Surrogate-model predictions

Crystal & Functional & Remark & Work of separation [J/m²] \\
\hline
TbMg(110)/TmMg(100) stack & ML-r2SCAN+rVV10 & - & 2.07 \\
Pt(110)/TiRe(111) stack & ML-r2SCAN+rVV10 & - & 6.31 \\
NdS(100)/Nd$_{2}$O$_{2}$Se(01$\bar{1}$1) stack & ML-r2SCAN+rVV10 & this method failed a lab check: work of separation & 1.14 \\
ZnAl$_{2}$O$_{4}$(100)/cubic GeTe(100) stack & ML-r2SCAN+rVV10 & - & 1.26 \\
Cu$_{3}$Al(001)/NdSe(100) stack & ML-r2SCAN+rVV10 & - & 1.74 \\
P-6m2 NbN(10-10) on Pnma BaI2(101) & ML-r2SCAN+rVV10 & this method failed a lab check: work of separation & 0.34 \\
P63/mmc Co(10-10) on Pm-3m ScPd3(100) & ML-r2SCAN+rVV10 & - & 3.63 \\
Al(111) on an anti-rutile-type Ti$_{2}$N(110) substrate & ML-r2SCAN+rVV10 & this method has passed no lab check, and failed one on pairs that react & 3.05 \\
OsP$_{2}$(001)/Ba$_{5}$Nb$_{4}$O$_{15}$(0001) stack & ML-r2SCAN+rVV10 & - & 1.01 \\
SbI$_{3}$(0001)/tetragonal GeO$_{2}$(110) stack & ML-r2SCAN+rVV10 & - & 0.25 \\
ZnAl$_{2}$Se$_{4}$(001)/BiOCl(001) stack & ML-r2SCAN+rVV10 & - & 0.49 \\
Sb$_{2}$Te(0001)/CrCl$_{3}$(0001) stack & ML-r2SCAN+rVV10 & this method failed a lab check: work of separation & 0.24 \\
Rb$_{2}$Te(110)/ZnCN$_{2}$(110) stack & ML-r2SCAN+rVV10 & - & 0.62 \\
BeO(10$\bar{1}$0)/BaB$_{2}$Se$_{6}$(001) stack & ML-r2SCAN+rVV10 & - & 0.3 \\
Pb(001) on Ta-ended Ta2AlC(0001) (211 MAX structure) & ML-r2SCAN+rVV10 & this method has passed no lab check, and failed one on pairs that react & 2.55 \\
Cmcm SrSn(001) on Fd-3m Si(110) & ML-r2SCAN+rVV10 & this method failed a lab check: work of separation & 1.53 \\
HoRh(100)/Ta$_{3}$Al$_{2}$C(110) stack & ML-r2SCAN+rVV10 & - & 4.69 \\
Ag(001) on Mo-ended Mo3Si(110) (A15 structure) & ML-r2SCAN+rVV10 & this method has passed no lab check, and failed one on pairs that react & 2.63 \\
Ga$_{2}$AsP(100) [zincblende (110)]/cubic CdSe(110) stack & ML-r2SCAN+rVV10 & - & 0.59 \\
TiTc(100)/ScF$_{3}$(100) stack & ML-r2SCAN+rVV10 & this method failed a lab check: work of separation & 0.58 \\
β-Co(111)/RuAl(110) stack & ML-r2SCAN+rVV10 & - & 4.12 \\
Tc(0001)/Sr$_{3}$SiO(100) stack & ML-r2SCAN+rVV10 & this method failed a lab check: work of separation & 1.69 \\
YPt$_{3}$(100)/BaH$_{2}$(100) stack & ML-r2SCAN+rVV10 & this method failed a lab check: work of separation & 2.42 \\
I4/m Zr5Te4(100) on P213 FeSi(110) & ML-r2SCAN+rVV10 & this method failed a lab check: work of separation & 1.88 \\